## Pd2AuSn (Fm-3m)
ML-r²SCAN results
reflectance (650 nm): 63.0 %

## Y2AuGa3 (Fmmm)
ML-r²SCAN results
reflectance (650 nm): 51.9 %

## CaMn7Al3Ge7 (Imm2)
ML-r²SCAN results
reflectance (650 nm): 52.5 %

## SrPt2Ag5 (Immm)
ML-r²SCAN results
reflectance (650 nm): 59.3 %

## Ta9NbTeS3 (I4/m)
ML-r2SCAN+rVV10 results
reflectance (650 nm): 55.2 %

## ScRh2Ag (Amm2)
ML-r²SCAN results
reflectance (650 nm): 56.9 %

## Hf3YAs2 (P4/mmm)
ML-r²SCAN results
reflectance (650 nm): 51.1 %

## GaMgSn2 (P-3m1)
ML-r²SCAN results
reflectance (650 nm): 78.0 %

## LaAl3Ge3 (Pn-3m)
ML-r²SCAN results
reflectance (650 nm): 47.6 %

## GaCu (Pnma)
ML-r²SCAN results
reflectance (650 nm): 72.2 %

## La2PdAs (Cmcm)
ML-r2SCAN+rVV10 results
reflectance (650 nm): 40.4 %

## Sr2PdGe2 (C2/m)
ML-r²SCAN results
reflectance (650 nm): 41.0 %

## Th3P (Pm-3m)
ML-r²SCAN results
reflectance (650 nm): 74.2 %

## La3Zn3Al8 (C2/m)
ML-r²SCAN results
reflectance (650 nm): 62.3 %

## BaLa4 (I4/m)
ML-r²SCAN results
reflectance (650 nm): 68.0 %

## Nd2Ga4Co5Pd4 (Pmmm)
ML-r²SCAN results
reflectance (650 nm): 58.5 %